Ba3La3Ti2In12Re6 (Amm2) by ML-r2SCAN → ε$_1$ at 633 nm 2.5
Nb2Mo3N4O3 (F-43m) by ML-r2SCAN → ε$_1$ at 633 nm 8.7